At the ML-r2SCAN with HSE06 band edges level, the interface between ZrMo2 and GaSb(110) (remark: this method failed a lab check) shows a φBn of 0.27 eV.
According to ML-r2SCAN with HSE06 band edges, the interface between Rh3Te2 and InP(110) (remark: this method failed a lab check) has a φBn of 0.44 eV.
At the ML-r2SCAN with HSE06 band edges level, the interface between VRh and F-terminated diamond(111) (remark: this method failed a lab check) shows a φBn of 0.72 eV.
At the ML-r2SCAN with HSE06 band edges level, the interface between Hf5Si3 and Si(111), with interfacial Pt (remark: this method failed a lab check) shows a φBn of 0.51 eV.
At the ML-r2SCAN with HSE06 band edges level, InP3 on InAlAs2(001) (remark: this method failed a lab check) shows a φBn of 0.57 eV.
According to ML-r2SCAN with HSE06 band edges, the interface between Sm and AlGaN2(000-1) (remark: this method failed a lab check; 4f levels left out) has a φBn of 1.79 eV.
According to ML-r2SCAN with HSE06 band edges, PdGa on 4H-SiC(0001) (remark: this method failed a lab check) has a φBn of 1.60 eV.
At the ML-r2SCAN with HSE06 band edges level, the interface between ErAs and 6H-SiC(0001) (remark: this method failed a lab check; 4f levels left out) shows a φBn of 1.39 eV.
According to ML-r2SCAN with HSE06 band edges, ZrVSi on Si(111) (remark: this method failed a lab check) has a φBn of 0.35 eV.
At the ML-r2SCAN with HSE06 band edges level, the interface between YC2 and InGaP2(110) (remark: this method failed a lab check) shows a φBn of 0.69 eV.
At the ML-r2SCAN with HSE06 band edges level, NbZn3 on α-Ga2O3(0001) (remark: this method failed a lab check) shows a φBn of 1.12 eV.
At the ML-r2SCAN with HSE06 band edges level, the interface between TiFe2Ga and 4H-SiC(000-1) (remark: this method failed a lab check) shows a φBn of 1.26 eV.
At the ML-r2SCAN with HSE06 band edges level, PdCoO2 on Si(111), with segregated Mo (remark: this method failed a lab check) shows a φBn of 0.24 eV.
At the ML-r2SCAN with HSE06 band edges level, the interface between Hf and AlGaN2(0001) (remark: this method failed a lab check) shows a φBn of 1.37 eV.
At the ML-r2SCAN with HSE06 band edges level, the interface between YCu2 and β-Ga2O3(-201) (remark: this method failed a lab check) shows a φBn of -0.21 eV.
According to ML-r2SCAN with HSE06 band edges, the interface between Ti3AlC2 and diamond(111) (remark: this method failed a lab check) has a φBn of 4.46 eV.
According to ML-r2SCAN with HSE06 band edges, the interface between Pd2As and Ge(111) (remark: this method failed a lab check) has a φBn of 0.63 eV.
According to ML-r2SCAN with HSE06 band edges, the interface between Pd2Ge and 4H-SiC(0001) (remark: this method failed a lab check) has a φBn of 1.53 eV.
At the ML-r2SCAN with HSE06 band edges level, the interface between TiC and Ge(110) (remark: this method failed a lab check) shows a φBn of 0.46 eV.
At the ML-r2SCAN with HSE06 band edges level, the interface between NiP3 and InP(001) (remark: this method failed a lab check) shows a φBn of 0.35 eV.
At the ML-r2SCAN with HSE06 band edges level, Ta2Ni on InAs(110) (remark: this method failed a lab check) shows a φBn of -0.43 eV.
At the ML-r2SCAN with HSE06 band edges level, Au5Sn on O-terminated diamond(001) (remark: this method failed a lab check) shows a φBn of 2.68 eV.
According to ML-r2SCAN with HSE06 band edges, the interface between LuB2 and diamond(001) (remark: this method failed a lab check) has a φBn of 4.22 eV.
At the ML-r2SCAN with HSE06 band edges level, ZrVSi on InGaP2(001) (remark: this method failed a lab check) shows a φBn of 0.73 eV.
According to ML-r2SCAN with HSE06 band edges, the interface between Zr3In and Si(111), with interfacial Sn (remark: this method failed a lab check) has a φBn of 0.30 eV.
At the ML-r2SCAN with HSE06 band edges level, Mo8P5 on InGaAs2(001) (remark: this method failed a lab check) shows a φBn of 0.02 eV.
According to ML-r2SCAN with HSE06 band edges, the interface between PdSn4 and GaN(000-1) (remark: this method failed a lab check) has a φBn of 1.27 eV.
According to ML-r2SCAN with HSE06 band edges, the interface between WB2 and F-terminated diamond(110) (remark: this method failed a lab check) has a φBn of 1.12 eV.
At the ML-r2SCAN with HSE06 band edges level, the interface between Ti2AlC and GaSb(001) (remark: this method failed a lab check) shows a φBn of 0.34 eV.
At the ML-r2SCAN with HSE06 band edges level, the interface between ScSi and c-BN(110) (remark: this method failed a lab check) shows a φBn of 2.94 eV.
According to ML-r2SCAN with HSE06 band edges, the interface between Cu2As and ZnO(10-10) (remark: this method failed a lab check) has a φBn of 0.17 eV.
According to ML-r2SCAN with HSE06 band edges, the interface between C49-TiSi2 and β-Ga2O3(100) (remark: this method failed a lab check) has a φBn of 0.19 eV.